{"compound": "amorphous HfO2 with a V3Ir metal gate", "method": "ML-r2SCAN", "remark": "a learned potential made the glass", "rigid work of separation [J/m2]": 3.28}
{"compound": "amorphous ZrO2 with a crystalline W3Cd metal gate", "method": "ML-r2SCAN", "remark": "a learned potential made the glass", "rigid work of separation [J/m2]": 2.61}